Surrogate-model predictions

ML-HSE06 run on monoclinic HfO2 in P21/c, nearest-neighbour pair of interstitial O and the Y_Hf substitutional defect (remark: shallow levels aren't counted) finished: 0/-1 level relative to the VBM = 1.21 eV